compound	symmetry	system	functional	remark	result
Ge(110)–PtGe interface	-	-	ML-DFT-r2SCAN	-	interface energy per unit area 0.7 J/m²
film of Fm-3m Pd(100) on P21/c HfO2(10-1)	-	-	ML-r2SCAN+rVV10 with HSE06 band edges	this method failed a lab check	n-type SBH 2.9 eV
ML GeS in contact with NbN(100)	-	-	ML-r2SCAN+rVV10 with HSE06 band edges	this method failed a lab check	n-type SBH 0.6 eV
melt-quenched amorphous Hf24.5Sr6.9Al5.1O63.5	-	-	ML-r2SCAN+rVV10	a learned potential made the glass	E_form -3.6 eV per atom
PdAuBi3 intermetallic	Pm	-	ML-DFT-r2SCAN	-	compression modulus 71 GPa
SrSnRu2S6 (strontium tin ruthenium sulfide)	Cmcm	at 300 K	ML-DFT-r2SCAN	-	lattice thermal conductivity κ_pure of isotopically pure material 5 W m⁻¹ K⁻¹
Cr2Al4SiB2	P-4m2	-	ML-DFT-r2SCAN	-	compression modulus 150 GPa
Tl2HgAuCl6 (thallium mercury gold chloride)	C2/m	-	ML-r2SCAN+rVV10	-	m_e* 6 m₀
Zn2HfO4 (zinc hafnium oxide)	P21212	-	ML-DFT-r2SCAN	-	compression modulus 164 GPa
AgAuTe2	P4/mmm	-	ML-DFT-r2SCAN	-	predicted band gap E_g 0.0 eV
Fm-3m LaTe(100) grown on I4/mmm Ba2SnO4(001)	-	-	ML-r2SCAN+rVV10	this method failed a lab check	work of separation (WoS) 0.6 J/m²
monolayer HfSe2 on IrTe2	-	-	ML-r2SCAN+rVV10 with HSE06 band edges	this method failed a lab check	n-type SBH 0.3 eV
NaAlTe2 (sodium aluminum telluride)	I4/mcm	indium-for-sodium substitution (In_Na)	ML-r2SCAN+rVV10 with HSE06 band edges	further charges may be stable	(0/+) donor level above the valence band 0.8 eV
Hf3Mn2In intermetallic	P4/mmm	-	ML-DFT-r2SCAN	-	Drude plasma frequency 3.0 eV
Co6PdPt intermetallic	Fm-3m	(331) face	an ML model of the study of adsorption in HSE06 (starting from r2SCAN's structures)	-	E_ad of H using HSE06 -0.6 eV
Sc3V7C8	I4/m	-	ML-DFT-r2SCAN	-	average linear thermal expansion coefficient at 300 K 6 ×10⁻⁶ K⁻¹
Ho3SbO3	C2/m	-	ML-DFT-r2SCAN	-	optical dielectric constant 8
K3CuO2 (potassium copper oxide)	P41212	oxygen vacancy (V_O), in the growth that favours it most	ML-r2SCAN with HSE06 band edges	further charges may be stable	ΔH_f (E_F = E_VBM + E_g/2) 1.9 eV
Hf9Si3Ir2Au15	P4/mmm	-	ML-DFT-r2SCAN	-	compression modulus 169 GPa
YTa(PO4)2(SO4)	Cc	-	ML-DFT-r2SCAN	-	m_e* 4 m₀
MgMoO4	C2/m	F on O's site	ML-r2SCAN with HSE06 band edges	further charges may be stable	(0/+) donor level above the valence band 3.5 eV
(Al,Zr)O_x-inserted amorphous SiO2/HfO2 (inserted cations: 50% Al, 50% Zr)	-	-	ML-DFT-r2SCAN	a learned potential made the glass; this method failed a lab check; the HfO2 is largely crystalline	gate threshold voltage shift 0.04 V
BeAl4Se7 (beryllium aluminum selenide)	P2/m	-	ML-DFT-r2SCAN	-	ε_∞ (r2SCAN) 5.1
β-Ga2O3(-201)–HfN interface	-	-	ML-r2SCAN with HSE06 band edges	this method failed a lab check	n-type SBH -0.3 eV